A fitted model's guesses for known or invented materials (not calculations):

| compound | space group | functional | mean sound speed [km/s] |
|---|---|---|---|
| Zr₉Zn₂₂In₁₁ intermetallic | I4₁/a | ML-r2SCAN | 2.85 |
| HfGeS | P4/nmm | ML-r2SCAN | 3.47 |
| ScIn3Se6 | R3 | ML-r2SCAN+rVV10 | 2.28 |
| Tl₃SbSe₃ | P2₁3 | ML-r2SCAN+rVV10 | 1.23 |
| BiCuO₃ (bismuth copper oxide) | Pnma | ML-r2SCAN | 2.28 |
| FAl₃ | I4/mmm | ML-r2SCAN | 3.86 |
| Ta₁₀TiAl₂₈Ru₇ intermetallic | Pmma | ML-r2SCAN | 4.01 |
| Ca₂La₇In₈Pd intermetallic | P3 | ML-r2SCAN | 1.97 |
| Sc3Ir2Au | P4/mmm | ML-r2SCAN | 2.66 |
| SrCaAuAs (strontium calcium gold arsenide) | F4̄3m | ML-r2SCAN+rVV10 | 2.32 |
| ScPdIn2 | Cmcm | ML-r2SCAN | 2.40 |
| Ti₆VCu₅ intermetallic | Cmmm | ML-r2SCAN | 3.09 |
| Mg4W5Zn | Pmc21 | ML-r2SCAN | 2.78 |
| V₅RhPt₄ intermetallic | P4/mmm | ML-r2SCAN | 3.47 |
| ZnI₂ (zinc iodide) | P6₃mc | ML-r2SCAN+rVV10 | 1.54 |
| Y₆Al₃ReRh intermetallic | Cmc2₁ | ML-r2SCAN | 2.66 |
| WMnZn | I4mm | ML-r2SCAN | 3.07 |
| Hf₂ZrSb₃H₃ | P1 | ML-r2SCAN | 2.88 |
| Ag₆ZnSn intermetallic | Amm2 | ML-r2SCAN | 1.66 |
| NbNi₅Al₂ intermetallic | I4/mmm | ML-r2SCAN | 3.76 |
| BaScGa intermetallic | Cmcm | ML-r2SCAN | 2.09 |
| CdAlUTe | P3 | ML-r2SCAN+rVV10 | 2.03 |
| LaHfF₆ (lanthanum hafnium fluoride) | P1̄ | ML-r2SCAN | 1.98 |
| Y₃GaFe₂Rh₅ intermetallic | Cm | ML-r2SCAN | 2.65 |
| TeMg₂Sc | Cmcm | ML-r2SCAN | 2.93 |
| Sr₈InAgPd₄ intermetallic | P4/m | ML-r2SCAN | 1.84 |
| YMgSc₅Ga₄Pt₇ | P2₁/m | ML-r2SCAN | 2.31 |
| Sr5Se4S | I4/mmm | ML-r2SCAN+rVV10 | 3.00 |
| UPt₅Sb (uranium platinum antimonide) | P4/mmm | ML-r2SCAN | 1.84 |
| Ni₆AlSb (nickel aluminum antimonide) | Pm3̄ | ML-r2SCAN | 3.63 |
| VWSeTe₃ | Pm | ML-r2SCAN+rVV10 | 1.95 |
| Mn(HSO₄)₂ | P2₁/c | ML-r2SCAN+U | 2.89 |